Surrogate-model predictions

With estimated HSE06, we obtain for an interstitial Cu atom paired with Zr on the Ga sublattice at nearest-neighbour distance in β-Ga2O3 (remark: shallow levels aren't counted) a transition level for +2/0 relative to the VBM of 3.59 eV.
With ML-estimated HSE06, we obtain for mobile interstitial Br carrying total charge -1 in AlAs (zinc-blende) a migration enthalpy of 1.15 eV.
With estimated HSE06, we obtain for Ge at an Al site paired with Si on the Al site in theta-Al2O3 a binding energy (positive if they attract) (between neutral defects) of 2.14 eV.
Calculations on Mg substituting for Ca beside substitutional Li on the Ca sublattice in alpha-CaF2 with ML-HSE06 yield a binding energy (positive if they attract) (Li_Ca(+1) + Mg_Ca(0) → Li_Ca–Mg_Ca(+1)) of 0.52 eV.
With ML-HSE06, we obtain for B on Hf's site next to Sc on Hf's site in monoclinic HfO2 [P21/c] an energy lowering upon pairing, B_Hf(+1) + Sc_Hf(0) → B_Hf–Sc_Hf(+1) of 1.16 eV.
Calculations on a complex of an Ag_Ge substitution and interstitial nitrogen in α-quartz GeO2 [P3121] with ML-HSE06 (remark: shallow levels aren't counted) yield a 0/-1 level, VBM-referenced of 2.39 eV.
With estimated HSE06, we obtain for the As_Si-Sr_Si complex in alpha-quartz SiO2 [P3221] (remark: shallow levels aren't counted) a transition level above valence band (0/-1) of 2.41 eV.
With ML-HSE06, we obtain for I substituting for O next to a F_i interstitial in monoclinic ZrO2 a charge-neutral pair binding energy of 4.38 eV.
With surrogate HSE06, we obtain for a single Se atom replacing O paired with Sr on the Si sublattice at nearest-neighbour distance in zircon, ZrSiO4 an association energy for Se_O(0) + Sr_Si(-2) → Se_O–Sr_Si(-2) of 0.45 eV.
With ML-predicted r2SCAN, we obtain for vacancy-assisted Li on Ag sites (with V_Ag) in Ag (fcc) an activation energy for migration of 0.4 eV.
Calculations on the Be_In-In_O pair in bixbyite In2O3 [Ia-3] with estimated HSE06 yield a binding energy (positive if they attract) (Be_In(-1) + In_O(+5) → Be_In–In_O(+4)) of 4.28 eV.
With estimated HSE06, we obtain for a complex of F substituting for O and Sr in place of one Ti atom in anatase TiO2 (remark: shallow levels aren't counted) a +2/+1 ionization level above the VBM of 0.76 eV.
With surrogate HSE06, we obtain for the Ga-on-Cd substitution with one O atom in place of a host Te atom as its nearest neighbour in zinc-blende CdTe [F-43m] a binding energy (positive if they attract) (Fermi level at mid-gap) of 0.03 eV.
Calculations on a complex of Mn in place of one Al atom and an extra, interstitial Cl atom in wurtzite AlN [P63mc] with ML-predicted HSE06 (remark: shallow levels aren't counted) yield a transition level above valence band (-1/-2) of 4.08 eV.
With ML-estimated HSE06, we obtain for Te on Si's site next to interstitial C in 4H-SiC a fixed-charge binding energy for Te_Si(0) + C_i(0) → Te_Si–C_i(0) of 2.46 eV.
With ML-estimated HSE06, we obtain for one N atom in an interstitial position as a nearest neighbour of Ga at a site normally held by Zn in ZnTe [F-43m] an equilibrium binding energy at the valence band's top of 0.14 eV.
Calculations on the In_Zn-Co_i complex in zinc-blende ZnSe with estimated HSE06 (remark: shallow levels aren't counted) yield a ε(+2/+1) − E_V of 1.94 eV.
With ML-r2SCAN, we obtain for Te in interstitial configuration carrying total charge +2 in SrTiO3 [I4/mcm] (tetragonal) a migration barrier of 1.28 eV.
Calculations on the Cl_O-N_O pair in hexagonal La2O3 [P-3m1] with ML-estimated HSE06 (remark: shallow levels aren't counted) yield a E(+3/+2) − E_VBM of 1.91 eV.
Calculations on a nearest-neighbor pair of Cu at a La site and a C atom occupying a La site in rhombohedral perovskite LaAlO3 with ML-predicted HSE06 (remark: shallow levels aren't counted) yield a transition level above valence band (+3/+2) of 0.3 eV.
With surrogate r2SCAN, we obtain for Br atom at an interstitial site carrying total charge +1 in YF3 (orthorhombic) a migration energy of 0.88 eV.
With ML-estimated HSE06, we obtain for C on Si's site next to Sn on Si's site in beta-Si3N4 [P63/m] (remark: shallow levels aren't counted) an energy of the -2/-4 transition above the valence band top of 4.82 eV.
Calculations on arsenic at a carbon site paired with an extra, interstitial chromium atom in diamond with ML-HSE06 yield a binding energy for E_F pinned at the valence band's top of -1.64 eV.
Calculations on interstitial vanadium diffusion in wurtzite ZnO (charge state 0) with ML-estimated r2SCAN yield a migration barrier of 1.02 eV.